Estimates, from a fitted model

Each compound, then its ML-estimated bandgap [eV]
EuAlF$_6$ is 4.96
Ce$_{0.02}$Zn$_4$In$_{0.98}$GaO$_7$ is 3.06
Rb$_3$Ag$_4$B$_7$O$_{14}$ is 3.32
Ag2CeAs2S7 is 1.61
NbBr$_{3.75}$Cl$_{1.25}$ (C2/m, no. 12) is 2.18
MnTe2H10C4 is 2.31
Sr$_{1.96}$Co$_{0.04}$NiWO$_6$ is 2.97
Eu$_4$Ge(SeO)$_4$ is 1.32
CsCd2Br5 is 3.85
BaZr$_{0.2}$Sn$_{0.8}$O$_3$ is 3.96
BaNaTbAl$_4$S$_9$ is 3.39
La$_{1.6}$Y$_{0.4}$Se$_3$ is 1.44
Er2CuSi4O12 is 3.80
Lu$_2$CoFeO$_6$ is 1.51
As0.8P0.2 (Cmce) is 0.15
Cd$_{0.5}$Sr$_{0.5}$S$_{0.5}$Se$_{0.5}$ is 2.55
CuAl2B2O7 is 3.44
Rb$_{0.3}$Cs$_{0.7}$PbI$_3$ is 1.92
CsS$_2$MnBr is 2.05
Cr$_{0.8}$Fe$_{0.2}$SBr is 1.23
Li$_2$IrSeO$_6$ (P2$_1$/c, no. 14) is 1.38
CdSe$_{0.43}$S$_{0.57}$ is 2.00
I$_3$Pd$_2$PO$_6$ is 1.71
Al$_2$SnPbSe$_6$ is 1.69